Machine-learning estimates, not calculations

The As_Hf-K_i complex in monoclinic HfO2 (P21/c) was studied in surrogate HSE06 (remark: shallow levels aren't counted), where its 0/-2 thermodynamic level (from VBM) equals 4.45 eV.
Within estimated r2SCAN, Hf in interstitial configuration carrying total charge +2 in SiC (P63mc) (4H) is found to have a migration barrier of 2.22 eV.
Within ML-estimated HSE06, vacancy-mediated carbon diffusion in Al2O3 (R-3c) (corundum, on O's site, paired with a vacancy of O, charge +2) is found to have a long-range migration barrier of 2.65 eV.
The nearest-neighbour configuration of interstitial Si and one Ag atom in place of a host Si atom in diamond cubic Si (Fd-3m) was studied in ML-estimated HSE06 (remark: shallow levels aren't counted), where its transition level for +1/0 relative to the VBM equals 0.67 eV.